# Neural-network predictions

ZnZrBi in No. 129 by ML-r2SCAN+rVV10 → ΔE_f -0.3 eV/atom
SrSn2O3(0 1 0) surface in No. 15, from the bulk band edges by ML-r²SCAN → IP 4.3 eV